interface of HgxCd1−xTe (x = 0.125) with Cd0.375Mg0.625S0.375Te0.625, pseudomorphic on CdTe(001); ML-HSE06 + spin-orbit coupling (remark: this method failed a lab check); electron barrier from the first layer into the second 0.4 eV
interface of In0.0625Ga0.9375As0.5P0.5 with AlAs1−xSbx (x = 0.125), pseudomorphic on GaAs(110); ML-HSE06 + spin-orbit coupling (remark: this method failed a lab check); electron barrier from the first layer into the second -0.1 eV
interface of InxGa1−xP (x = 0.25) with MgS0.8125Se0.125Te0.0625, pseudomorphic on GaAs(110); ML-HSE06 + spin-orbit coupling (remark: this method failed a lab check); electron barrier from the first layer into the second 0.3 eV
interface of ZnS1−xTex (x = 0.5) with In0.625Al0.125Ga0.25As0.6875Sb0.3125, pseudomorphic on MgSe0.5625Te0.4375(110); ML-HSE06 + spin-orbit coupling (remark: this method failed a lab check); electron barrier from the first layer into the second -0.5 eV
interface of InxGa1−xAs (x = 0.75) with AlP, pseudomorphic on GaAs0.375Sb0.625(001); ML-HSE06 + spin-orbit coupling (remark: this method failed a lab check); electron barrier from the first layer into the second 0.4 eV
GaAs/AlAs0.9375Sb0.0625 on Si0.625Ge0.375(001); ML-HSE06 + spin-orbit coupling (remark: this method failed a lab check); electron barrier from the first layer into the second -0.1 eV
interface of Al0.3125Ga0.6875As0.5P0.5 with InxGa1−xP (x = 0.6875), pseudomorphic on GaAs(001); ML-HSE06 + spin-orbit coupling (remark: this method failed a lab check); electron barrier from the first layer into the second -0.2 eV
interface of ZnxCd1−xSe (x = 0.4375) with In0.8125Al0.0625Ga0.125As, pseudomorphic on InP(001); ML-HSE06 + spin-orbit coupling (remark: this method failed a lab check); electron barrier from the first layer into the second -0.3 eV
interface of GaAs1−xSbx (x = 0.5625) with InxGa1−xP (x = 0.5625), pseudomorphic on InP(001); ML-HSE06 + spin-orbit coupling (remark: this method failed a lab check); electron barrier from the first layer into the second 0.0 eV
interface of ZnxCd1−xSe (x = 0.6875) with Zn0.5625Mg0.4375Se0.75Te0.25, pseudomorphic on InP(001); ML-HSE06 + spin-orbit coupling (remark: this method failed a lab check); electron barrier from the first layer into the second 0.5 eV
interface of AlAs1−xPx (x = 0.3125) with Si1−xGex (x = 0.53125), pseudomorphic on GaAs(001); ML-HSE06 + spin-orbit coupling (remark: this method failed a lab check); electron barrier from the first layer into the second 0.0 eV
interface of Si1−xGex (x = 0.90625) with Si1−xGex (x = 0.125), pseudomorphic on Ge(001); ML-HSE06 + spin-orbit coupling (remark: this method failed a lab check); electron barrier from the first layer into the second -0.7 eV
interface of AlAs with In0.0625Al0.3125Ga0.625P, pseudomorphic on GaP(001); ML-HSE06 + spin-orbit coupling (remark: this method failed a lab check); electron barrier from the first layer into the second 0.3 eV
interface of Si1−xGex (x = 0.03125) with Ge, pseudomorphic on Ge(110); ML-HSE06 + spin-orbit coupling (remark: this method failed a lab check); electron barrier from the first layer into the second 0.4 eV
interface of InxGa1−xAs (x = 0.125) with AlxGa1−xAs (x = 0.25), pseudomorphic on GaAs(001); ML-HSE06 + spin-orbit coupling (remark: this method failed a lab check); electron barrier from the first layer into the second 0.3 eV
interface of InxGa1−xSb (x = 0.5) with InxGa1−xSb (x = 0.875), pseudomorphic on GaSb(001); ML-HSE06 + spin-orbit coupling (remark: this method failed a lab check); electron barrier from the first layer into the second -0.1 eV